Approximate values from a learned model for known or invented materials.

Ta3Re on amorphous HfSiO4 | ML-r²SCAN (remark: a learned potential made the glass; this method failed a lab check) | effective work function 4.14 eV
Nb14V8P2Au9S44 [P4/mmm] | ML-r²SCAN | formation energy -0.97 eV/atom